Learned estimates of DFT results for materials that may not exist (not simulated directly)

We ran ML-HSE on C8H16F2As8Zn [C2/m] and found that its R (below Eg) is 0.114.

We ran ML-r2SCAN+rVV10 on La4CSe2S [P2/m] and found that its reflectivity at 650 nm is 19.8 %.

We ran ML-r²SCAN on AlK2CsO3 [Pmmn] and found that its predicted change in band gap per unit volumetric strain is -6.15 eV.

We ran ML-r²SCAN on AlRh2Fe3 [P4/mmm] and found that its interband ε2 at 1.25 eV is 29.4.

We ran ML-r2SCAN+rVV10 on Nb10Ge8Sb4Te3As3 [P2_12_12_1] and found that its ρλ along the most favorable axis is 24.7 ×10⁻¹⁶ Ω m².

We ran ML-r²SCAN on PtPdIr [P3m1] and found that its average sound velocity is 2.49 km/s.

We ran ML-r²SCAN on Mg2BiPd8 [C2/m] and found that its rms electron group velocity at EF is 5.24 ×10⁵ m/s.

We ran ML-r2SCAN+U on Ni3Zn8O11 [P2/c] and found that its hole density-of-states effective mass is 3.79 m_0.

When Tl6RbKCl12 [P1] is calculated with ML-r2SCAN+rVV10 shifted to the HSE06 gap, the direct absorption onset at α = 10 μm⁻¹ is 3.40 eV.

When TaLaBaO5 [P-1] is calculated with ML-r²SCAN, the predicted change in the smallest direct energy gap per unit volumetric strain is -0.30 eV.

When NbNaO3 [C2/m] is calculated with ML-HSE, the R (below Eg) is 0.090.

When Ni2Ba2Ge [R-3m] is calculated with ML-r²SCAN, the interband ε2 at 3 eV is 7.01.

When FeGaZnO4 [C2] is calculated with ML-r²SCAN, the phonon free energy Fph(1000 K) is -205 meV/atom.

When CrCuF8 [I4/m] is calculated with ML-r2SCAN+D4, the energy gain of the FM state over the most stable alternative spin configuration is -8 meV per magnetic atom.

We ran ML-r²SCAN on Ta5MnC5 [C2/m] and found that its reflectivity at 633 nm is 51.9 %.

We ran ML-r2SCAN+rVV10 on InY6Te3S2 [C2/m] and found that its reflectivity at 650 nm is 41.0 %.

We ran ML-r2SCAN+rVV10 on LaBaS3 [Cm] and found that its predicted change in the smallest direct energy gap per unit volumetric strain is 1.92 eV.

We ran ML-r²SCAN on CeBa2N2 [P3m1] and found that its product of electrical resistivity ρ and carrier mean free path λ is 45.0 ×10⁻¹⁶ Ω m².

When SnTeIr2W [I-4] is calculated with ML-r²SCAN, the hyperbolic spectral bandwidth Δ(ħω) is 0.000 eV.

When AuIr2Mn [P4/mmm] is calculated with ML-r²SCAN, the interband ε2 at 2 eV is 31.7.

When Y3Au2Si4 [P3m1] is calculated with ML-r²SCAN, the Young's modulus is 145 GPa.

We ran ML-r²SCAN on La4Au7Y3 [C2/m] and found that its L* value is 80.7.

When Ca4SbPO [I4mm] is calculated with ML-r²SCAN, the maximum shear piezoelectric coefficient d is 7.8 pC/N.

When YTa2O [R3] is calculated with ML-r²SCAN, the second-order elastic constant C12 is 117 GPa.